Predictions of a model fitted to DFT for possibly hypothetical materials.

According to ML-HSE06 + SOC, GaAs0.0625Sb0.9375/AlAs0.3125Sb0.6875 on InP(001) (remark: this method failed a lab check) has a conduction-band edge of AlAs0.3125Sb0.6875 above that of GaAs0.0625Sb0.9375 of 0.00 eV.
At the ML-HSE06 + SOC level, the Mg0.875Cd0.125S–Mg0.5625Cd0.4375S heterointerface, strained to GaAs (001) (remark: this method failed a lab check) shows a conduction-band edge of Cd0.4375Mg0.5625S above that of Cd0.125Mg0.875S of -0.51 eV.
According to ML-HSE06 + SOC, the AlAs–Al0.875In0.125P heterointerface, strained to GaAs (001) (remark: this method failed a lab check) has a conduction-band edge of In0.125Al0.875P above that of AlAs of -0.32 eV.
According to ML-HSE06 + SOC, the Ga0.0625In0.9375As–GaAs heterointerface, strained to InP (001) (remark: this method failed a lab check) has a conduction-band edge of GaAs above that of In0.9375Ga0.0625As of 0.38 eV.
According to ML-HSE06 + SOC, In0.9375Ga0.0625As/In0.25Al0.5625Ga0.1875As0.25Sb0.75 on GaSb(001) (remark: this method failed a lab check) has a conduction-band edge of In0.25Al0.5625Ga0.1875As0.25Sb0.75 above that of In0.9375Ga0.0625As of 1.15 eV.
According to ML-HSE06 + SOC, the Ge0.21875Si0.78125–Ge heterointerface, strained to Si (110) (remark: this method failed a lab check) has a conduction-band edge of Ge above that of Si0.78125Ge0.21875 of 0.09 eV.
According to ML-HSE06 + SOC, the Ge0.65625Si0.34375–Sn0.0625Si0.9375 heterointerface, strained to Si (001) (remark: this method failed a lab check) has a conduction-band edge of Si0.9375Sn0.0625 above that of Si0.34375Ge0.65625 of -0.26 eV.
According to ML-HSE06 + SOC, the Ga0.0625Al0.9375N–In0.125Al0.375Ga0.5N heterointerface, strained to GaN (0001) (remark: this method failed a lab check) has a conduction-band edge of In0.125Al0.375Ga0.5N above that of Al0.9375Ga0.0625N of -1.19 eV.